Surrogate-model predictions for known or invented materials (not calculations)

| Crystal | Space group | Case | Functional | Remark | Result |
|---|---|---|---|---|---|
| monoclinic Ca3La(CN2)2F5 | Cm, monoclinic | migration of the fluorine vacancy, ion charge: -1, path: the easiest | ML-r²SCAN on a learned potential's paths | - | activation energy for migration 0.65 eV |
| rhombohedral La7AlZn3Co6Au2(11-20) slab | R3m, rhombohedral | - | ML-r²SCAN | - | work function φ 2.88 eV |
| a-HfO2-SiO2-ZrO2-TiO2 (molar ratio 38:34:14:14) | - | - | ML-r²SCAN | a learned potential made the glass | low-frequency dielectric constant 12.9 |
| tetragonal BaErAl2RhS7 | I-4, tetragonal | - | ML-r²SCANh | 4f levels left out | estimated bandgap 2.35 eV |
| tetragonal AgCuAl3 | I4mm, tetragonal | Al and Cu on each other's sites, charge: 0 | ML-r²SCAN | - | E_f (close antisite pair) 0.69 eV |
| BiAl0.75Sc0.25O3/CaSn0.75Ge0.25O3 interface grown on Na0.5Ag0.5SbO3(001) | - | - | an ML model of a dielectric-dependent hybrid + SOC | this method failed a lab check | E_v(first layer) - E_v(second layer) 1.47 eV |
| orthorhombic Li6NF3 | Ibca, orthorhombic | F_i | ML-HSE06 | further charges may be stable | E(0/-) - E_VBM 0.90 eV |
| monoclinic Mg5P8 | C2/m, monoclinic | - | ML-r²SCAN | - | m_e* 0.37 m_0 |
| rhombohedral Ca4PdZn3 | R-3m, rhombohedral | - | ML-r²SCAN | - | Drude plasma frequency 5.28 eV |
| amorphous Ta55Si28Nb17 oxide | - | - | ML-r²SCAN+rVV10 | a learned potential made the glass | formation energy per atom (E_form) -2.97 eV/atom |
| a-In0.87Mg0.13O1.03N0.27 | - | - | ML-r²SCAN+rVV10 | a learned potential made the glass | Young modulus 110 GPa |
| cubic NaI(100)/tetragonal LaOF(100) heterostructure | - | - | ML-r²SCAN+rVV10 with HSE06 band edges | - | E_v(film) - E_v(substrate) 1.22 eV |